Calculated results with some random noise added

The complex formed by the hydrogen interstitial and vanadium substituting for silicon in 4H-SiC was studied in approximate DFT-HSE06, where its (1-/2-) defect level above the top of the valence band equals 2.66 eV.

Substitutional Sb on the Ge site adjacent to a vacant O site in rutile GeO2 was studied in approximate HSE06 (remark: at or just beyond a band edge in HSE06), where its E(+1/0) − E_VBM equals 4.21 eV.

Within approximate HSE06, Hf substituting for Al next to Ti replacing an Al atom in wurtzite AlN is found to have a transition level above valence band (+1/0) of 4.18 eV.

C on O's site in monoclinic HfO2 was studied in approximate HSE06, where its thermodynamic +1/-2 level above the valence band equals 3.37 eV.

Fe replacing a Ga atom beside Be at a Ga site in wurtzite GaN was studied in approximate HSE06, where its transition level above valence band (+1/0) equals 0.27 eV.

Within approximate HSE06, a single S vacancy in the first coordination shell of an extra H atom between lattice sites in 2H-WS2 (space group P63/mmc) is found to have a ε(+1/0) above the valence band maximum of 0.38 eV.

W substituting for Hf in HfZrO4 (space group Pc) (an ordered alloy) was studied in approximate HSE06 (remark: some electrons of W_Hf(-3) may be the host's own), where its transition level above valence band (-1/-3) equals 4.91 eV.

A nearest-neighbor pair of a tin atom occupying a carbon site and substitutional beryllium on the carbon sublattice in diamond (C) was studied in approximate HSE06, where its thermodynamic charge transition level (-1/-2) from the valence band equals 5.54 eV.

Hf on La's site next to Zr on La's site in hexagonal La2O3 was studied in approximate HSE06 (remark: a level of Hf_La–Zr_La(-1) may be missing), where its (-1/-2) level measured from the valence band maximum equals 5.01 eV.